| formula | symmetry | case | functional | remark | result |
|---|---|---|---|---|---|
| Si0.7Al0.3O0.705N0.763 glass | - | - | ML-r²SCAN+rVV10 | a learned potential made the glass | elastic modulus 177 GPa |
| Li2BeGeSe4 | I-4 | - | ML-hybrid DFT (HSE06) | - | estimated E_g 2.87 eV |
| Rh(001) coating on Ti-terminated Ti5Si3(0001) | - | - | ML-r²SCAN+rVV10 | this method failed a lab check | work of separation W_sep 5.42 J/m^2 |
| Ba2 Bi1 Na1 O6 | C2/m | - | ML-hybrid DFT (HSE06) | - | ε_∞ 3.79 |
| TaSe2Br2 bilayer | - | - | ML-r²SCAN+rVV10 | this method failed a lab check | ideal work of separation 0.231 J/m^2 |
| Cu9 O24 P2 Ta4 | P-1 | - | ML-DFT (r2SCAN) | - | heat of formation -1.88 eV per atom |
| Cd1 N2 Si1 | Pna21 | C dopant on a N site | an ML model of the study of a defect (r²SCAN+rVV10, against HSE06's band edges) | further charges may be stable | defect formation energy for a midgap Fermi level, minimized over the allowed atomic chemical potentials 3.47 eV |
| Ge1 La2 W2 | Cmcm | - | ML-r²SCAN+rVV10 | - | estimated E_g 0.00 eV |
| Au2Pb/4H-SiC(0001) metal-semiconductor junction | - | - | ML-r²SCAN with HSE06 band edges | this method failed a lab check | n-type Schottky barrier height 1.57 eV |
| As6 Cr2 Eu3 Ga4 O21 | R32 | - | ML-hybrid DFT (HSE06) | - | estimated E_g 1.97 eV |
| HfTi2Al5 | I4/mmm | (112) surface | ML-DFT (r2SCAN) | - | surface energy per unit area 1.79 J/m^2 |
| F5 Mo1 O1 Tl2 | I4mm | (110) surface, from the bulk band edges | ML-r²SCAN+U | - | VBM depth below vacuum 6.19 eV |
| HfCrSi | Pnma | (001) surface | ML-DFT (r2SCAN) | - | workfunction 4.07 eV |
| glassy Rh85Nb6B9 | - | - | ML-DFT (r2SCAN) | a learned potential made the glass | formation energy per atom (E_form) -0.06 eV per atom |
| C12 Na1 Nb24 O8 | P-3m1 | (0001) surface | ML-DFT (r2SCAN) | - | workfunction 2.41 eV |
| Cu3Au-type InNi3 | - | (111) surface | ML-DFT (r2SCAN) | - | surface energy per unit area 1.44 J/m^2 |
| N32 Nb31 Y1 | Pm-3m | - | ML-DFT (r2SCAN) | - | heat of formation -1.13 eV per atom |
| 49.2Al2O3·41.3SiO2·9.5Y2O3 glass | - | - | an ML model of a learned potential | - | mass density (ρ) 3.04 g/cm3 |
| Ca2Nb5Sn7Au | P-6m2 | (10-11) surface | ML-DFT (r2SCAN) | - | workfunction 4.05 eV |
| Hf1 Nb1 S8 W2 | Pmm2 | - | ML-r²SCAN+rVV10 | - | shear modulus 32.1 GPa |
| Al1 C2 Hf2 Ti3 Tl1 | Pm-3m | - | ML-DFT (r2SCAN) | - | Drude plasma energy ħΩ_p 1.81 eV |
| Br1 P7 Ra2 | P21/m | - | ML-hybrid DFT (HSE06) | - | estimated E_g 2.29 eV |
| C10H12Re2CuO6 | C2/c | - | ML-r²SCAN+rVV10 | - | bulk elastic modulus 18.9 GPa |
| SrSb2F12 | P-1 | Te on Sb's site | ML-r²SCAN+rVV10 with HSE06 band edges | further charges may be stable | (+/0) donor level above the valence band 4.47 eV |
| Bi1 O2 Rb1 | P21/m | at a temperature of 300 K | ML-r²SCAN+rVV10 | - | phonon thermal conductivity of the isotopically pure crystal 2.43 W m⁻¹ K⁻¹ |
| Mo1 O13 Ta1 V4 | C2 | - | ML-r²SCAN+U | - | electron effective mass 4.1 m0 |
| glassy Co38Ta20Fe19Si23 | - | - | ML-DFT (r2SCAN) | a learned potential made the glass | mass density (ρ) 10.10 g/cm3 |
| Ba1 Ga1 Pd2 Sn1 | P4/nmm | - | ML-DFT (r2SCAN) | - | ρ(300 K) 50 μΩ cm |
| Ge12 Mn15 Nb5 | Pbcn | - | ML-DFT (r2SCAN) | - | shear modulus 71 GPa |
| C5H9N3 | P212121 | - | ML-r²SCAN+rVV10 | - | hole effective mass 5.8 m0 |
| B2 Ga1 Hf5 | I4/mcm | (102) surface | ML-DFT (r2SCAN) | - | surface energy per unit area 2.19 J/m^2 |
| Ga1 Hg2 Li1 Te4 | I-42m | Hg antisite on the Li site | ML-hybrid DFT (HSE06) | further charges may be stable | (+/0) donor level above the valence band 1.17 eV |